crystal  theory  remark  εs
amorphous Sn47In41Si12 oxide  ML-r2SCAN meta-GGA  a learned potential made the glass  14.0
amorphous Si67Nb33 oxide  ML-r2SCAN meta-GGA  a learned potential made the glass  6.79